Neural-network predictions for known or invented materials (not simulated directly):

ML-HSE predicts that monoclinic C32H32N2O3 in C2, #5 has a predicted energy band gap of 4.1 eV. ML-HSE gives tetragonal Al8 P32 Pd1 Pt7 Si16 in I-4, #82 a predicted energy band gap of 0.6 eV.